# Learned estimates of DFT results for materials that may not exist

[ML-r²SCAN] a-Al2O3 with a Ga3Co metal gate (remark: a learned potential made the glass): unrelaxed work of separation = 0.63 J/m²
[ML-HSE06] Mg20Si18.3Y3.3O52N6.4 glass (remark: a learned potential made the glass): predicted gap with tail states = 4.61 eV
[ML-r2SCAN+rVV10] Si0.17C0.628N0.202:H glass (6 at.% H, 2.887 g/cc) (remark: a learned potential made the glass): Young's modulus = 334 GPa
[ML-r²SCAN] Ba3Cu4Ni6 in P-421m: resistivity at 300 K = 48 μΩ cm